# Surrogate-model predictions for possibly hypothetical materials

hexagonal WC (112̄0) contact to orthorhombic perovskite YScO₃ (001) by ML-r²SCAN+rVV10 with HSE06 band edges (remark: this method failed a lab check) → Schottky barrier Φ_n 2.64 eV
Rb₂BaSiTe₄ (P1) by ML-r2SCAN meta-GGA → clamped-ion permittivity ε_∞ computed with the r2SCAN functional 4.77
ScInHfS₅ (C2/c), hafnium vacancy (V(Hf)) by ML-r²SCAN+rVV10 with HSE06 band edges (remark: further charges may be stable) → acceptor ionization energy (0/-1) 1.12 eV
MnSb4O12 (P2) by ML-r²SCAN+U → effective mass of electrons 3.4 m₀
RuCuAl (Cmmm) by ML-r2SCAN meta-GGA → ΔE_f -0.38 eV atom⁻¹
MgIn₂SnN₄ (I4̄2m) by ML-r²SCAN, without spin-orbit coupling, over all directions → effective mass of electrons 0.115 m₀
BiAl₃Te₆ (P42₁2) by ML-r²SCAN+rVV10 → ΔE_f -0.42 eV atom⁻¹
LiAlSi2C3 (P42/mmc) by ML-r2SCAN meta-GGA → ΔE_f -0.10 eV atom⁻¹
BaIn₂Ge (Cmcm) by ML-r2SCAN meta-GGA → plasma frequency ω_p 3.29 eV
Sm₂Cr₅B₃F₃₀ (Immm) by ML-r²SCAN+U → effective mass of electrons 6.4 m₀
Ga₀.₃₁₂₅In₀.₆₈₇₅As/AlSb₀.₂₅As₀.₇₅ heterojunction grown on InP(001) by ML-HSE06 + SOC (remark: this method failed a lab check) → conduction band offset of AlAs₀.₇₅Sb₀.₂₅ with respect to In₀.₆₈₇₅Ga₀.₃₁₂₅As 0.82 eV
(111) Ga₄As₂O₉ surface (Pbam), from the bulk band edges by ML-HSE06 hybrid DFT → E_vac − E_VBM 7.46 eV